Crystal	Functional	Remark	Result
I-42d CaGeN2 (001) on a F-43m CdTe (110) substrate	ML-r2SCAN+rVV10 with HSE06 band edges	-	VBM of CaGeN2 relative to CdTe -0.57 eV
P42/nmc Zn3P2 (100) on a R-3m NaPrS2 (10-14) substrate	ML-r2SCAN+rVV10 with HSE06 band edges	4f levels left out	VBM of Zn3P2 relative to NaPrS2 2.05 eV